Estimated by a model fitted to DFT

When P63/mmc Ti(10-11) on top of P-1 HfZrO4(110) [baddeleyite (110)] is calculated with surrogate r2SCAN+rVV10 (remark: this method failed a lab check: work of separation), the work of separation is 2.7 J/m².
When P31c Si3N4(10-10) on top of Fm-3m MnS(100) is calculated with surrogate r2SCAN+rVV10, the work of separation is 1.45 J/m².
We ran surrogate r2SCAN+rVV10 on Fm-3m Au(111) on P42/nmc HfO2(100) (remark: this method failed a lab check: work of separation) and found that its work of separation is 0.95 J/m².
When Fm-3m LaS(100) on top of P-3m1 Ba5Ta4O15(0001) is calculated with surrogate r2SCAN+rVV10 (remark: this method failed a lab check: work of separation), the work of separation is 0.83 J/m².
When Pnma Cr3C(001) on top of Fm-3m Au(111) is calculated with surrogate r2SCAN+rVV10, the work of separation is 3.81 J/m².
We ran surrogate r2SCAN+rVV10 on Pm-3m NdZn(100) on top of R-3m PtTe(0001) and found that its work of separation is 1.96 J/m².
When P-3m1 Ta2C(10-10) on top of P63/mmc NbSe2(0001) is calculated with surrogate r2SCAN+rVV10, the work of separation is 2.54 J/m².
When Pm-3m SrTl(110) on top of Cmc21 BaZnF4(010) is calculated with surrogate r2SCAN+rVV10 (remark: this method failed a lab check: work of separation), the work of separation is 0.87 J/m².
We ran surrogate r2SCAN+rVV10 on Pmn21 Cu2MgSiS4(010) on top of R-3m Sb2Te3(0001) and found that its work of separation is 0.28 J/m².
When P-421m BaTe3(001) on top of Fm-3m YN(100) is calculated with surrogate r2SCAN+rVV10, the work of separation is 0.49 J/m².
We ran surrogate r2SCAN+rVV10 on Pm-3m LaPd3(111) on top of P63mc CdBr2(0001) (remark: this method failed a lab check: work of separation) and found that its work of separation is 0.54 J/m².
We ran surrogate r2SCAN+rVV10 on Fm-3m Pt(110) on top of P-6m2 LiPd(0001) and found that its work of separation is 3.79 J/m².
When K(110)/Li2O(111) (antifluorite type) is calculated with surrogate r2SCAN+rVV10 (remark: this method failed a lab check: a work of adhesion's change between two substrates), the work of separation is 0.2 J/m².
We ran surrogate r2SCAN+rVV10 on I-4 Ni3P(110) on top of R-3m CuCrO2(1-102) (remark: this method failed a lab check: work of separation) and found that its work of separation is 1.45 J/m².
We ran surrogate r2SCAN+rVV10 on P6/mmm SrPd5(0001) on Pm-3m TaIr3(111) and found that its work of separation is 4.47 J/m².
When R-3m PtCoO2(11-20) on top of I41/amd YSi2(001) is calculated with surrogate r2SCAN+rVV10, the work of separation is 3 J/m².
When P4/mmm CuAu(101) on top of I-42d AgAlSe2(101) is calculated with surrogate r2SCAN+rVV10 (remark: this method failed a lab check: work of separation), the work of separation is 1.23 J/m².
We ran surrogate r2SCAN+rVV10 on I4/m Nb21S8(100) on top of Pm-3m LaSn3(100) and found that its work of separation is 2.32 J/m².
When Re(0001) on ReB2(11−20) (rhenium diboride structure) is calculated with surrogate r2SCAN+rVV10 (remark: this method has passed no lab check, and failed one on pairs that react), the work of separation is 5.48 J/m².
We ran surrogate r2SCAN+rVV10 on P63/mmc Ti2InN(10-10) on top of P4/mmm MnGa(001) and found that its work of separation is 2.05 J/m².
When P-421c Pd4S(110) on Pc Ag2ZnSiO4(010) is calculated with surrogate r2SCAN+rVV10 (remark: this method failed a lab check: work of separation), the work of separation is 2.27 J/m².
We ran surrogate r2SCAN+rVV10 on C2/m TaAs2(10-1) on top of Cmcm YSi(111) and found that its work of separation is 1.84 J/m².
We ran surrogate r2SCAN+rVV10 on I4/mmm WSi2(001) on top of R-3m RbNdSe2(10-14) (remark: this method failed a lab check: work of separation) and found that its work of separation is 0.94 J/m².
When Fm-3m Pt(100) on top of P4/mmm FeNi(100) is calculated with surrogate r2SCAN+rVV10, the work of separation is 5.33 J/m².
When I4/mmm Hf3Te2(001) on top of P41212 TeO2(100) is calculated with surrogate r2SCAN+rVV10 (remark: this method failed a lab check: work of separation), the work of separation is 0.25 J/m².
When P63/mmc V2GaC(10-10) on top of Fm-3m Ag(110) is calculated with surrogate r2SCAN+rVV10, the work of separation is 1.73 J/m².
We ran surrogate r2SCAN+rVV10 on Fd-3m YNi2(100) on R-3c Ni3C(11-23) and found that its work of separation is 4.04 J/m².
When R32 Ni3Se2(01-12) on top of Pca21 ZrO2(110) is calculated with surrogate r2SCAN+rVV10 (remark: this method failed a lab check: work of separation), the work of separation is 0.49 J/m².
We ran surrogate r2SCAN+rVV10 on P-62m Pd2Ge(10-10) on top of F-43m AgI(110) (remark: this method failed a lab check: work of separation) and found that its work of separation is 1.1 J/m².
When P63/mcm Ti5Si3(10-11) on top of P63/mmc Ti2AlN(10-10) is calculated with surrogate r2SCAN+rVV10, the work of separation is 2.33 J/m².
We ran surrogate r2SCAN+rVV10 on Im-3m Na(111) on P-3m1 CaI2(0001) (remark: this method failed a lab check: work of separation) and found that its work of separation is 0.15 J/m².
We ran surrogate r2SCAN+rVV10 on Im-3m Na(110) on R-3 YI3(0001) (remark: this method failed a lab check: work of separation) and found that its work of separation is 0.18 J/m².